Estimates, from a fitted model

For each compound: ML-estimated modulus of rigidity [gigapascals]; ML-estimated enthalpy of formation ΔH_f [eV/atom]; ML-estimated elastic modulus [GPa]; ML-estimated thermal conductivity κ [W/(cm K)]; ML-estimated maximum zone-centre phonon frequency [THz]
Mo₅B₃: 170 -0.39 430 0.405 18.5
Yb₂Te₃: 20 -1.46 53 0.0116 4.15
SeSc₄As₈: 51 -0.98 120 0.0445 8.40
S0.25Ta0.75C0.99: 140 -0.66 340 0.253 24.9
Fe₂.₇₆Sb₀.₂₄S: 41 -0.27 110 0.0248 12.0
Si0.94Pb0.06: 53 0.03 130 0.179 15.8
Zn₀.₈V₀.₂: 54 -0.07 140 0.321 8.00
Pm3̄m LaCo: 18 -0.08 48 0.125 5.70
Yb0.25Zr0.75Al2: 78 -0.55 180 0.269 10.5
Zn₃Sr₃Te₂O₁₂: 45 -2.17 120 0.0181 22.8
Cd₆As₇: 23 -0.12 61 0.0129 6.92
K2SiBi6O12: 24 -1.63 62 0.0083 26.9
Ti₃Si₀.₆₄Ge₀.₃₆C₂: 140 -0.90 320 0.331 20.4
Si₀.₆Sn₃.₄P₂.₆₅: 29 -0.15 74 0.075 11.6
P4/mbm Zr₂ReCo₂: 55 -0.33 160 0.120 8.62
TaTi6SiAgN5: 130 -1.39 320 0.117 19.4
Sc₀.₃Pr₀.₇C₀.₉₆: 50 -0.48 130 0.062 25.7
Tm₂Co₂RuO₇: 62 -2.42 170 0.0285 19.9
Cs₂SrSbF₇: 13 -3.09 33 0.0057 15.1
Li2Ga0.11Ge0.89Se3: 13 -0.91 34 0.0201 12.1
Mg₀.₅₉Y₀.₄₁: 24 -0.14 61 0.153 7.39
ClGe₂W₂: 58 -0.26 150 0.068 10.1
Sc₀.₉₈Cu₀.₀₂Be₅: 100 -0.23 220 0.65 21.7
SrFe₂As₁.₄₃P₀.₅₇: 42 -0.69 110 0.0294 10.1
Ti₃Al₀.₈Si₀.₂C₂: 130 -0.86 310 0.305 20.2
Fm3̄m ZrN₀.₅C₀.₅: 180 -1.58 430 0.56 16.9
AgBr₀.₉₄Cl₀.₀₆: 9 -0.51 23 0.0067 3.16
Si2Br2O: 9 -1.14 22 0.0218 31.4
Sr₀.₆₇La₀.₂₂Zr₀.₉₅Ti₀.₀₅O₃: 90 -3.69 210 0.0184 23.2
Hf₀.₇₈Ta₀.₂₂B: 180 -0.90 420 0.451 20.4
Ni2PbO4: 52 -1.16 140 0.051 18.5
Ti4BO3: 130 -2.36 320 0.170 20.4